Within ML-r2SCAN+rVV10, the Y3UTe2 (010) surface (space group No. 71) is found to have a direction-averaged surface stress (tensile positive) of 0.93 N/m.
Within ML-r2SCAN, Ca5PtAu4 (space group No. 62) is found to have an imaginary dielectric function ε2(633 nm) of 8.4.